Estimates, from a fitted model

Columns: ML-estimated Young's modulus [GPa]; ML-estimated mean atomic volume [Å³ per atom]
Sm<sub>3.6</sub>Co<sub>0.93</sub>Mg<sub>1.4</sub> = 51, 27.7
Ba0.92Ni4Sb9.68Sn2.32 = 105, 23.6
CdSnSb2 = 48.3, 33.9
V<sub>2</sub>Zn = 174, 13.97
MgAl2Ni = 131, 15.56
LuBe<sub>13</sub> = 279, 9.35
YB<sub>2</sub>Cl<sub>2</sub> [P4/mbm, tetragonal] = 73, 17.31
ScTaO<sub>4</sub> = 228, 11.54